Estimates, from a fitted model

Columns: ML-estimated highest phonon frequency [cm⁻¹]; ML-estimated volume per atom [Å³]; ML-estimated bulk modulus B [GPa]
GaCdSi2Cl4 = 490 26.2 17
HfP = 360 17.66 160
As2C2Pd = 1400 18.38 39
Bi0.3Dy0.7VO4 (bismuth dysprosium vanadium oxide) = 900 13.72 130
RbAl2NbGe3O12 = 1000 14.45 78
NiAgC2 (nickel silver carbide) = 1300 11.79 120
Na3BiS3 (sodium bismuth sulfide) (#198) = 300 23.5 26
Mg2Si3Ge4S16 = 570 23.4 31
intermetallic LiPtNi2 = 360 12.14 150
Ge0.7Si0.3Te = 290 27.6 33
Ni3O2 = 520 9.81 180
MnAgI4S12 = 550 28.8 15
Na2PtN2 = 810 14.01 64
NbC2 = 820 9.68 290
RbLa2ScIr2O9 = 740 13.54 130
Nd6NaCNO10 = 1100 14.84 120